Machine-learning estimates, not calculations

TaN(110) (rock salt structure) with a Ba(110) overlayer was studied in ML-estimated r²SCAN+rVV10 (remark: this method has passed no lab check, and failed one on pairs that react), where its work of separation W_sep equals 2.46 J/m².

Within ML-estimated r²SCAN+rVV10, the WSi2(110)/SrWO4(112) interface (remark: this method failed a lab check: work of separation) is found to have a work of separation W_sep of 1.01 J/m².